{"formula": "rhombohedral F4Ti (21-31)", "sg": "No. 166", "xc": "ML-r2SCAN+rVV10", "ionization potential [eV]": 10.27}
{"formula": "MoP(0001)/cubic LaAlO3(110)", "xc": "ML-r2SCAN+rVV10 with HSE06 band edges", "remark": "this method failed a lab check", "Φ_Bn [eV]": 0.96}
{"formula": "MnS", "sg": "Fm-3m", "case": "(100) surface, from the bulk band edges", "xc": "ML-HSE06", "ionization potential [eV]": 5.35}
{"formula": "SrHfO3/CaZrO3, pseudomorphic on PbHfO3(001)", "xc": "an ML model of a dielectric-dependent hybrid + SOC", "remark": "this method failed a lab check", "ΔE_v (SrHfO3 relative to CaZrO3) [eV]": -0.08}
{"formula": "cubic Cs4MgO12U3", "sg": "No. 229", "xc": "ML-r2SCAN", "electron effective mass m* [m₀]": 26.2}
{"formula": "β-Al1.5Ga0.5O3/β-Al1.25Ga0.75O3 on β-Al1.5In0.25Ga0.25O3(010)", "xc": "an ML model of a dielectric-dependent hybrid + SOC", "remark": "this method failed a lab check", "ΔE_v (β-Al1.5Ga0.5O3 relative to β-Al1.25Ga0.75O3) [eV]": -0.07}
{"formula": "Ba0.64Pb0.24Al0.12Ox glass", "xc": "ML-r2SCAN+rVV10", "remark": "a learned potential made the glass", "density [g/cm^3]": 6.07}
{"formula": "interface between WN and BP(110)", "xc": "ML-r2SCAN", "interface energy E_int [J/m²]": -0.33}
{"formula": "film of NiSb2(010) on AcOCl(001)", "xc": "ML-r2SCAN+rVV10", "remark": "this method failed a lab check", "work of separation W_sep [J/m²]": 0.28}
{"formula": "tetragonal LaLiMo2O8", "sg": "No. 139", "xc": "ML-HSE06", "estimated band gap [eV]": 4.98}
{"formula": "In0.9375Al0.0625As0.1875P0.8125/GaAs0.625Sb0.375 on GaAs(001)", "xc": "ML-HSE06 + SOC", "remark": "this method failed a lab check", "ΔE_c (GaAs0.625Sb0.375 relative to In0.9375Al0.0625As0.1875P0.8125) [eV]": 0.25}
{"formula": "hexagonal CuDySn", "sg": "No. 194", "xc": "ML-r2SCAN, quasi-harmonic to first order", "r2SCAN-calculated average linear thermal expansivity at T = 300 K [ppm/K]": 12.5}
{"formula": "rhombohedral Bi2CaHfO6", "sg": "No. 146", "case": "Al on the Hf site", "xc": "ML-r2SCAN with HSE06 band edges", "remark": "further charges may be stable", "transition level ε(-/0) measured from the VBM [eV]": 1.06}
{"formula": "rhombohedral CuLa4SiZn2", "sg": "No. 166", "xc": "ML-r2SCAN", "compression modulus [GPa]": 53}
{"formula": "orthorhombic SSi (010)", "sg": "No. 36", "xc": "ML-r2SCAN", "ionization potential [eV]": 5.17}
{"formula": "tetragonal ordered Mg0.25Cd0.75Te (102)", "sg": "No. 121", "case": "from the bulk band edges", "xc": "ML-r2SCAN+rVV10", "ionization potential [eV]": 5.72}
{"formula": "ErSb(100)/Gd2O3(110)", "xc": "ML-r2SCAN+rVV10 with HSE06 band edges", "remark": "this method failed a lab check; 4f levels left out", "Φ_Bn [eV]": 1.55}
{"formula": "Se0.53Sb0.31Zr0.16 glass", "xc": "ML-r2SCAN", "remark": "a learned potential made the glass", "ε_s": 27.0}
{"formula": "MgSn(BO3)2", "sg": "P21/c", "case": "neutral O vacancy, O-rich", "xc": "ML-r2SCAN", "ΔE_f [eV]": 5.25}
{"formula": "BaNaCa2InAg4Se7", "sg": "P21/m", "xc": "ML-r2SCAN+rVV10", "effective mass of a hole (m*_h) [m₀]": 0.67}
{"formula": "Al0.1875Ga0.8125As0.625P0.375/ZnS0.625Te0.375 on GaAs(001)", "xc": "ML-HSE06 + SOC", "remark": "this method failed a lab check", "ΔE_c (ZnS0.625Te0.375 relative to Al0.1875Ga0.8125As0.625P0.375) [eV]": -0.06}
{"formula": "hexagonal Au3RhSc3Sn2", "sg": "No. 189", "xc": "ML-r2SCAN", "compression modulus [GPa]": 114}
{"formula": "monoclinic Ag3Br24CsFr2Tl6", "sg": "No. 8", "xc": "ML-HSE06", "estimated band gap [eV]": 1.16}
{"formula": "orthorhombic Mn2TaZn4", "sg": "No. 71", "case": "manganese–tantalum anti-site defect pair, charge: 0", "xc": "ML-r2SCAN", "swap energy ΔE_swap for two nearby atoms [eV]": 0.43}